# Values estimated by a neural network for known or invented materials (not calculations)

[ML-r²SCAN] Sc2SeS4 in Pnma: static dielectric constant = 18.0
[an ML model of a learned potential] a-Si0.54La0.38Mg0.08Ox: density = 4.11 g/cm³
[ML-r²SCAN] Ag1 F6 Rh1 Sr1 in P312: electron effective mass = 7.0 electron masses
[ML-r2SCAN+rVV10 with HSE06 band edges] Fd-3m Si(100) on R-3m MgCN2(01-12): valence offset (film less substrate) = 2.72 eV
[ML-HSE06 with spin–orbit coupling] InGaP (In fraction 0.1875)/AlP, strained to Al0.625Ga0.375As (001) (remark: this method failed a lab check): electron barrier from the first layer into the second = -0.49 eV
[ML-r²SCAN] Ga1 Mo2 Ti1 in F-43m: formation energy = -0.13 eV per atom
[ML-r²SCAN] In9 La5 in Cmcm: predicted band gap = 0.00 eV
[ML-r2SCAN with HSE06 band edges] Mg1 Te2 Zn1 in Pna21, hydrogen in an interstitial position (H_i), under the most favorable growth conditions for the defect (remark: further charges may be stable): formation energy with Fermi level in mid gap = 1.81 eV